Machine-learning estimates, not calculations

| Crystal | Symmetry | Case | Method | Remark | Result |
|---|---|---|---|---|---|
| monoclinic hafnium zirconium oxide HfZrO4 | #7 | La_Zr–P_Zr complex, ordered alloy | ML-HSE06 hybrid DFT | - | E_b (La_Zr^{-1} + P_Zr^{+1} ⇌ (La_Zr-P_Zr)^{0}, energy released on pairing) 0.68 eV |
| zinc-blende InP | #216 | C_P–Sc_In complex | ML-HSE06 hybrid DFT | - | E_b (C_P^{-1} + Sc_In^{0} ⇌ (C_P-Sc_In)^{-1}, energy released on pairing) -0.03 eV |
| wurtzite AlN | #186 | C_i–H_i complex | surrogate HSE06 hybrid DFT | - | E_b (C_i^{+2} + H_i^{+1} ⇌ (C_i-H_i)^{+3}, energy released on pairing) -0.37 eV |
| monoclinic indium gallium zinc oxide InGaZnO4 | #10 | Al_Zn–S_O complex, ordered alloy | surrogate HSE06 hybrid DFT | shallow levels aren't counted | (+1/+3) thermodynamic transition level above the valence band edge 0.67 eV |
| monoclinic HfO2 | #14 | interstitial N (N_i) diffusion, q=-3 | surrogate r2SCAN meta-GGA | - | migration barrier 2.29 eV |
| cubic BAs | F-43m | As on B's site next to Nb on B's site | estimated HSE06 hybrid DFT | shallow levels aren't counted | (0/+1) thermodynamic transition level below the conduction band edge 0.59 eV |
| sphalerite ZnTe | - | Na_Zn–Mn_i complex | ML-estimated HSE06 hybrid DFT | shallow levels aren't counted | (0/+1) thermodynamic transition level above the valence band edge 0.63 eV |
| ZrO2 | P21/c | C migration by the vacancy mechanism, monoclinic, on Zr's site, paired with a vacancy of Zr, charge -4 | estimated r2SCAN meta-GGA | - | migration barrier 3.55 eV |
| zinc-blende GaAs | - | Sn_Ga–Co_i complex | surrogate HSE06 hybrid DFT | shallow levels aren't counted | (0/+2) thermodynamic transition level above the valence band edge 1.22 eV |
| corundum (Al2O3) | - | v_Al–K_i complex | surrogate HSE06 hybrid DFT | - | E_b (v_Al^{-3} + K_i^{+1} ⇌ (v_Al-K_i)^{-2}, energy released on pairing) 2.81 eV |
| α-quartz GeO2 | P3121 | B on Ge's site next to interstitial Be | surrogate HSE06 hybrid DFT | shallow levels aren't counted | (−1/+1) thermodynamic transition level below the conduction band edge 0.08 eV |
| 2H-WSe2 | - | Nb_W–Ti_W complex | ML-estimated HSE06 hybrid DFT | shallow levels aren't counted | (−2/−1) thermodynamic transition level below the conduction band edge 0.81 eV |
| 3C-SiC | - | Te_C–v_Si complex | estimated HSE06 hybrid DFT | - | E_b (Te_C^{+2} + v_Si^{-1} + e⁻ ⇌ (Te_C-v_Si)^{0}, energy released on pairing) 4.98 eV |
| diamond cubic Si | - | P_Si–Cr_i complex | ML-estimated HSE06 hybrid DFT | - | E_b (P_Si^{+1} + Cr_i^{+1} ⇌ (P_Si-Cr_i)^{+2}, energy released on pairing) -0.44 eV |
| cubic diamond (C) | - | F_C–Mg_C complex | surrogate HSE06 hybrid DFT | shallow levels aren't counted | (−3/−2) thermodynamic transition level above the valence band edge 5.02 eV |
| HfSiO4 | I41/amd | Se migration by the vacancy mechanism, zircon-type, on O's site, paired with a vacancy of O, charge 0 | surrogate r2SCAN meta-GGA | - | migration barrier 4.33 eV |
| α-quartz SiO2 | #154 | Ge_Si–Li_i complex | ML-HSE06 hybrid DFT | - | E_b (Ge_Si^{0} + Li_i^{+1} ⇌ (Ge_Si-Li_i)^{+1}, energy released on pairing) 0.02 eV |
| molybdenite (MoS2) | #194 | Ga_Mo–H_i complex | ML-estimated HSE06 hybrid DFT | - | E_b (Ga_Mo^{-2} + H_i^{+1} ⇌ (Ga_Mo-H_i)^{-1}, energy released on pairing) 1.37 eV |
| SiGe | F-43m | Ni migration by the interstitial mechanism, ordered zinc-blende, charge +2 | ML-estimated r2SCAN meta-GGA | - | migration barrier 0.56 eV |
| α-Ge | - | B_Ge–Ta_Ge complex | estimated HSE06 hybrid DFT | - | E_b (B_Ge^{-1} + Ta_Ge^{+1} ⇌ (B_Ge-Ta_Ge)^{0}, energy released on pairing) 0.41 eV |
| 2H-WS2 | - | Ca_W–Si_W complex | ML-HSE06 hybrid DFT | shallow levels aren't counted | (−2/−1) thermodynamic transition level above the valence band edge 0.69 eV |
| cuprite Cu2O | #224 | interstitial Ag (Ag_i) diffusion, q=+1 | ML-r2SCAN meta-GGA | - | migration barrier 0.18 eV |
| bixbyite In2O3 | - | Be_In–W_In complex | ML-estimated HSE06 hybrid DFT | - | E_b (Be_In^{-1} + W_In^{+3} ⇌ (Be_In-W_In)^{+2}, energy released on pairing) 1.45 eV |
| ceria (CeO2) | - | Mg_Ce–Ti_Ce complex | ML-HSE06 hybrid DFT | shallow levels aren't counted | (−2/0) thermodynamic transition level above the valence band edge 1.23 eV |